# Surrogate-model predictions for known or invented materials

[ML-r²SCAN] Au3 Mg1 Pd2 Rh1 (R3c): rigidity modulus = 44.8 GPa
[ML-r2SCAN with HSE06 band edges] Si(110)–MoNi4 interface, with Ti segregated at the interface (remark: this method failed a lab check): φ_Bn = 0.50 eV
[ML-r2SCAN+U and PBEsol+U] MnCr2S4 (C2/m): ε(0) = 15.7
[an ML model of the study of adsorption in HSE06 (starting from r2SCAN's structures)] N11 O7 Sc1 Ti4 Zn12 Zr1 (Pc), (010) surface: ΔE_ads(NH3) at the HSE06 level = -1.39 eV